| compound | method | remark | VBM of Al0.8125Ga0.1875P relative to Si0.1875Ge0.8125 [eV] |
|---|---|---|---|
| Ga0.1875Al0.8125P–Ge0.8125Si0.1875 heterointerface on AlP(001) | ML-HSE06 + SOC | this method failed a lab check | -1.6 |